ML estimates for materials that may not exist (not simulated directly):

## DyFe2O4Cl (P4/mmm, no. 123)
ML-DFT-r2SCAN results
static dielectric constant: 19

## NaGeB3 (R-3m, no. 166)
ML-DFT-r2SCAN results
static dielectric constant: 10